ML-r²SCAN predicts that Mn₂GaSiNiPdRh₂ [F4̄3m] has a predicted band gap of 0.00 eV.

ML-r²SCAN+rVV10 predicts that CuRhO₂(101̄4) grown on Cu₂MgSiSe₄(010) (remark: this method failed a lab check) has a work of separation of 1.27 J/m².

ML-r²SCAN+rVV10 with HSE06 band edges gives the Pt(110)/ZnAl₂S₄(110) interface (remark: this method failed a lab check) an electron barrier of 1.44 eV.

ML-r²SCAN gives SrLa₂Nb₂O₉ [Cmc2₁] an electronic permittivity of 4.76.

ML-HSE06 predicts that a Zr-for-Y substitution (Zr(Y)) in Y₂OS₂ [P2₁/c] (remark: further charges may be stable) has a transition level above valence band (+1/0) of 2.90 eV.

ML-r²SCAN predicts that a largely disordered Al₃Cu electrode on Al₂O₃ (remark: a learned potential made the glass) has a unrelaxed work of separation of 1.80 J/m².

ML-r²SCAN with HSE06's shift gives amorphous Ta52Sc24Ti24 oxide (remark: a learned potential made the glass; this method failed a lab check) a predicted Tauc gap of 4.41 eV.

ML-r²SCAN predicts that Hg in Ag at 900 K has a free energy of segregation to grain boundaries of -0.12 eV.

ML-r²SCAN gives Ir with I in solid solution (600 K) a free energy of segregation to grain boundaries of -1.80 eV.

ML-r²SCAN gives Cs₂MgCl₄ [Pnma] a mean lattice thermal conductivity with one isotope of each element at 300 K by the Boltzmann equation in r2SCAN of 0.34 W/(m K).

ML-HSE06 + spin-orbit coupling gives the Si₁₋ₓSnₓ (x = 0.0625)–Si₁₋ₓGeₓ (x = 0.75) heterointerface on Si₀.₅Ge₀.₅(001) (remark: this method failed a lab check) an electron barrier from the first layer into the second of 0.45 eV.

ML-r²SCAN gives CaGe2S4 [Pnma] a hole mass of 1.50 m_e.